{"formula": "amorphous TiO2–MgO–SiO2 (46 mol% TiO2, 31 mol% MgO, 23 mol% SiO2)", "xc": "an ML model of a learned potential", "dens. [g/cc]": 3.47}
{"formula": "amorphous Y2O3–SiO2–CaO (43.9 mol% Y2O3, 41.7 mol% SiO2, 14.4 mol% CaO)", "xc": "an ML model of a learned potential", "dens. [g/cc]": 4.33}